Al2WN4 (I-4), interstitial W, defect formation energy minimized over growth conditions by ML-r²SCAN with HSE06 band edges (remark: further charges may be stable) => formation energy with Fermi level at valence band top (charge +2) 2.56 eV
C30Br16N4 (P-1) by ML-r²SCAN+rVV10 shifted to the HSE06 gap => onset of direct absorption at 1 per μm 2.08 eV